Predictions of a model fitted to DFT for materials that may not exist (not first-principles results)

According to an ML model of a dielectric-dependent hybrid with spin–orbit coupling, the interface of β-(InxGa1−x)2O3 (x = 0.125) with β-(AlxGa1−x)2O3 (x = 0.75) on a (−201) β-AlGaO3 substrate (remark: this method failed a lab check) has a conduction band discontinuity ΔE_c (positive if higher in the second layer) of 1.4 eV.
According to ML-HSE06, a (101)-oriented CsNaNbNdO5 surface (space group P4/nmm, no. 129) (from the bulk band edges) (remark: 4f levels left out) has a VBM depth below vacuum of 4.9 eV.